Estimates for ideal, clean interfaces

ScSe (100) deposited on PbBrF (001) / ML-predicted r2SCAN+rVV10 (remark: this method failed a lab check: work of separation) / work of separation per unit area: 0.32 J m⁻²
MoP2 (111) deposited on Cu (111) / ML-predicted r2SCAN+rVV10 / work of separation per unit area: 2.72 J m⁻²
Ta2Se3 (10-1) deposited on CoSn2 (100) / ML-predicted r2SCAN+rVV10 / work of separation per unit area: 0.58 J m⁻²
hexagonal NbN (10-10) deposited on orthorhombic SrZrO3 (001) / ML-predicted r2SCAN+rVV10 (remark: this method failed a lab check: work of separation) / work of separation per unit area: 1.26 J m⁻²
PrPt2 (110) deposited on cubic ZnS (110) / ML-predicted r2SCAN+rVV10 (remark: this method failed a lab check: work of separation) / work of separation per unit area: 1.56 J m⁻²
ZrRh3 (111) deposited on InBi (102) / ML-predicted r2SCAN+rVV10 / work of separation per unit area: 2.46 J m⁻²
SrTiN2 (001) deposited on PbTi3O7 (001) / ML-predicted r2SCAN+rVV10 / work of separation per unit area: 1.69 J m⁻²
VB2 (10-12) deposited on ZnGa2Te4 (001) / ML-predicted r2SCAN+rVV10 (remark: this method failed a lab check: work of separation) / work of separation per unit area: 2.2 J m⁻²
TaN (10-10) [P-6m2] deposited on Li2Te (110) / ML-predicted r2SCAN+rVV10 (remark: this method failed a lab check: work of separation) / work of separation per unit area: 0.45 J m⁻²
LaAsTe (100) deposited on MgGeP2 (110) / ML-predicted r2SCAN+rVV10 / work of separation per unit area: 0.83 J m⁻²
P4/nmm SrHCl(001) on P-3m1 Sm2O2S(0001) / ML-predicted r2SCAN+rVV10 / work of separation per unit area: 0.34 J m⁻²
W2C (010) deposited on YGe (111) / ML-predicted r2SCAN+rVV10 / work of separation per unit area: 3.42 J m⁻²
Ir (111) deposited on YAlO3 (001) / ML-predicted r2SCAN+rVV10 (remark: this method failed a lab check: work of separation) / work of separation per unit area: 1.57 J m⁻²
Sb (0001)/VC (110) / ML-predicted r2SCAN+rVV10 (remark: this method has passed no lab check, and failed one on pairs that react) / interface separation energy: 1.48 J m⁻²
Fm-3m Co2MnSi(111) on P213 PtAl(111) / ML-predicted r2SCAN+rVV10 / work of separation per unit area: 4.55 J m⁻²
Th (100) deposited on LiTl (100) / ML-predicted r2SCAN+rVV10 / work of separation per unit area: 2.24 J m⁻²